Estimates, from a fitted model

# ML-estimated enthalpy of formation [eV/atom]; ML-estimated room-temperature thermal conductivity [W/mK]; ML-estimated Debye temperature [K]
BiSeCl [Pnma] -0.66 0.9 149
YbRuSn -0.55 4.7 223
Tl2Ge2O5 -1.51 1.9 220
Ag3SbS4 -0.17 0.49 180
Si4Y5 [Pnma] -0.85 2.2 369
AlBr -0.88 2.4 213
TbAs2 -1.09 4.0 288
BaSiCl6 -2.07 1.0 209
Ca3P2 -1.28 3.9 364
Ca2Ag3Cl7 -1.70 0.62 191
K4AlW2NO8 -2.26 1.4 287
Co10.01Pd2.99 -0.03 90 400
BiS0.86Se0.14I -0.39 0.63 135
Co7Ca -0.03 29 383
Ga1.97Si0.03O3 -2.28 10 562
Sc6N5 -2.00 31 742